Q: What does ML-r2SCAN give for the amorphous HfO2/largely disordered BeHf interface (remark: a learned potential made the glass)?
A: The unrelaxed work of separation is 4.09 J/m².

Q: What does ML-r2SCAN+rVV10 give for the (130) facet of orthorhombic MgZrO3 (magnesium zirconate) (Cmcm)?
A: The ionization energy is 5.36 eV.

Task: estimate the ML-r2SCAN result for MgSn (P4/mmm).
Answer: phonon-limited resistivity at 300 K 9.1 μΩ cm

Q: What does ML-r2SCAN+rVV10 give for amorphous Si85Al15 oxynitride with 43% N (remark: a learned potential made the glass)?
A: The formation energy is -2.07 eV/atom.

Q: What does ML-r2SCAN give for monoclinic BeO11Si2Sr4Ti (C2)?
A: The electronic permittivity is 3.32.

Q: What does ML-r2SCAN with HSE06's shift give for amorphous P62Al38 oxide (remark: a learned potential made the glass; this method failed a lab check)?
A: The predicted Tauc gap is 7.33 eV.

Task: estimate the ML model of a dielectric-dependent hybrid with spin–orbit coupling result for the Sr0.5Pb0.5HfO3/BaTiO3 heterojunction, (001) orientation, at the in-plane lattice constant of PbHf0.25Sn0.75O3 (remark: this method failed a lab check).
Answer: electron barrier from the first layer into the second -1.74 eV

Task: estimate the ML-r2SCAN result for Ta/N site exchange in orthorhombic Hf3NTa (Pmn21) (charge: 0).
Answer: energy to exchange two nearby atoms 5.49 eV